Surrogate-model predictions

Calculations on a HfH2(112) [I4/mmm]/SrMg(100) [Pm-3m] stack with ML-predicted r²SCAN+rVV10 yield a separation work of 1.94 J m⁻².

Calculations on a PaN(100) [Fm-3m]/BaTe(100) [Fm-3m] stack with ML-predicted r²SCAN+rVV10 (remark: this method failed a lab check: work of separation) yield a separation work of 0.79 J m⁻².

With ML-predicted r²SCAN+rVV10, we obtain for Cmcm CrB(010) on I41/amd Sn(110) a separation work of 3.13 J m⁻².

Calculations on a LuIr2(100) [Fd-3m]/FeCo(110) [Pm-3m] stack with ML-predicted r²SCAN+rVV10 yield a separation work of 3.99 J m⁻².

Calculations on a Li3Sb(110) [Fm-3m]/CdSiAs2(110) [I-42d] stack with ML-predicted r²SCAN+rVV10 yield a separation work of 0.91 J m⁻².

Calculations on a BaPd(010) [Cmcm]/GeAsSe(001) [Pnna] stack with ML-predicted r²SCAN+rVV10 (remark: this method failed a lab check: work of separation) yield a separation work of 1.04 J m⁻².

With ML-predicted r²SCAN+rVV10, we obtain for a ZrAl3(001) [I4/mmm]/CoB(210) [Pnma] stack a separation work of 3.91 J m⁻².

Calculations on a HfB12(100) [Fm-3m]/Co(111) [Fm-3m] stack with ML-predicted r²SCAN+rVV10 yield a separation work of 4.74 J m⁻².

With ML-predicted r²SCAN+rVV10, we obtain for a LaRh(010) [Cmcm]/MoB2(01-12) [R-3m] stack a separation work of 2.37 J m⁻².

With ML-predicted r²SCAN+rVV10, we obtain for Ga(010) on NaTaO3(001) (orthorhombic perovskite structure) (remark: this method failed a lab check: a work of adhesion's change between two substrates) an ideal work of separation (W_sep) of 0.77 J m⁻².

Calculations on Fd-3m LiZn(100) on Pnma NiSi(111) with ML-predicted r²SCAN+rVV10 yield a separation work of 2.63 J m⁻².

With ML-predicted r²SCAN+rVV10, we obtain for a MoP(10-11) [P-6m2]/ScVO4(100) [I41/amd] stack (remark: this method failed a lab check: work of separation) a separation work of 1.08 J m⁻².